formula  symmetry  functional  resistivity at 300 K [μΩ cm]
Ba1 Ni2 Si2  Cmcm, orthorhombic  ML-r2SCAN  24.9